# Predictions of a model fitted to DFT (not calculations)

amorphous La71As29 oxide / ML-r2SCAN (remark: a learned potential made the glass) / predicted band gap Eg including band-tail states: 3.85 eV
non-crystalline As44Se31Sb25 / ML-r2SCAN+D3 (remark: a learned potential made the glass) / predicted energy gap excluding band tails: 1.26 eV
non-crystalline Te66As19Se15 / ML-HSE06 (remark: a learned potential made the glass) / predicted energy gap excluding band tails: 1.31 eV
non-crystalline S52Se44Sb4 / ML-HSE06 (remark: a learned potential made the glass) / predicted energy gap excluding band tails: 2.48 eV
non-crystalline Se48S33As19 / ML-r2SCAN+D3 (remark: a learned potential made the glass) / predicted energy gap excluding band tails: 1.83 eV
amorphous As22Se45S33 / ML-r2SCAN+D3 (remark: a learned potential made the glass) / predicted energy gap excluding band tails: 1.80 eV
non-crystalline Si0.59Ti0.23Ta0.18O1.07N0.68 / ML-r2SCAN (remark: a learned potential made the glass) / predicted band gap Eg including band-tail states: 2.06 eV
non-crystalline Ga0.93Y0.07O1.5 / ML-r2SCAN (remark: a learned potential made the glass) / predicted band gap Eg including band-tail states: 3.22 eV
amorphous Ga83Ta13Ti4 oxide / ML-HSE06 (remark: a learned potential made the glass) / predicted band gap Eg including band-tail states: 4.40 eV
non-crystalline TiO2-doped Ga2O3 (5.8 mol% TiO2) / ML-r2SCAN (remark: a learned potential made the glass) / predicted band gap Eg including band-tail states: 3.12 eV
non-crystalline Te61Ge32Si7 / ML-r2SCAN+D3 (remark: a learned potential made the glass) / predicted energy gap excluding band tails: 0.97 eV
non-crystalline Si0.62Mg0.34Sc0.04O1.5N0.1 / ML-r2SCAN (remark: a learned potential made the glass) / predicted band gap Eg including band-tail states: 3.85 eV
amorphous As34Sb15Ge9Se42 / ML-HSE06 (remark: a learned potential made the glass) / predicted energy gap excluding band tails: 1.86 eV
non-crystalline SiO2-MgO-SrO (29 mol% MgO and 13 mol% SrO, balance SiO2) / ML-HSE06 (remark: a learned potential made the glass) / predicted band gap Eg including band-tail states: 5.46 eV
non-crystalline GeO2-MgO-Ta2O5-Al2O3 (42.2 mol% MgO, 6.1 mol% Ta2O5 and 5 mol% Al2O3, balance GeO2) / ML-HSE06 (remark: a learned potential made the glass) / predicted band gap Eg including band-tail states: 4.80 eV
non-crystalline Te85Si12Ge3 / ML-HSE06 (remark: a learned potential made the glass) / predicted energy gap excluding band tails: 1.32 eV
non-crystalline Te56As27Si17 / ML-HSE06 (remark: a learned potential made the glass) / predicted energy gap excluding band tails: 1.56 eV
non-crystalline SiO2-MgO-TiO2-Sc2O3 (25.1 mol% MgO, 9.4 mol% TiO2 and 4.7 mol% Sc2O3, balance SiO2) / ML-r2SCAN (remark: a learned potential made the glass) / predicted band gap Eg including band-tail states: 3.32 eV
non-crystalline Al2O3-SiO2 (40.8 mol% Al2O3, balance SiO2) / ML-r2SCAN (remark: a learned potential made the glass) / predicted band gap Eg including band-tail states: 4.48 eV
amorphous As50Al50 oxynitride with 35% N / ML-r2SCAN (remark: a learned potential made the glass) / predicted band gap Eg including band-tail states: 2.68 eV
amorphous Al63Y37 oxynitride with 40% N / ML-HSE06 (remark: a learned potential made the glass) / predicted band gap Eg including band-tail states: 3.72 eV
non-crystalline Si0.66Al0.19Sc0.15O1.52N0.21 / ML-HSE06 (remark: a learned potential made the glass) / predicted band gap Eg including band-tail states: 4.77 eV
non-crystalline Se63Si37 / ML-HSE06 (remark: a learned potential made the glass) / predicted energy gap excluding band tails: 2.95 eV
non-crystalline S47As35Sb18 / ML-r2SCAN+D3 (remark: a learned potential made the glass) / predicted energy gap excluding band tails: 1.73 eV
non-crystalline S60Te17Ga15Ge8 / ML-HSE06 (remark: a learned potential made the glass) / predicted energy gap excluding band tails: 1.85 eV
non-crystalline SiO2-MgO-TiO2 (43 mol% MgO and 13 mol% TiO2, balance SiO2) / ML-HSE06 (remark: a learned potential made the glass) / predicted band gap Eg including band-tail states: 4.54 eV
non-crystalline La0.45Ta0.33Al0.22O0.97N0.57 / ML-r2SCAN (remark: a learned potential made the glass) / predicted band gap Eg including band-tail states: 2.93 eV
non-crystalline Te76Si11Ge7Ga6 / ML-HSE06 (remark: a learned potential made the glass) / predicted energy gap excluding band tails: 1.38 eV
non-crystalline La2O3-SiO2-Y2O3 (32.9 mol% La2O3 and 10 mol% Y2O3, balance SiO2) / ML-HSE06 (remark: a learned potential made the glass) / predicted band gap Eg including band-tail states: 5.59 eV
non-crystalline Ta0.42Si0.34Al0.24O1.11N0.65 / ML-HSE06 (remark: a learned potential made the glass) / predicted band gap Eg including band-tail states: 3.39 eV
non-crystalline Si0.51Ti0.49O2 / ML-HSE06 (remark: a learned potential made the glass) / predicted band gap Eg including band-tail states: 4.47 eV
non-crystalline S40Sb23As21Ge16 / ML-HSE06 (remark: a learned potential made the glass) / predicted energy gap excluding band tails: 1.85 eV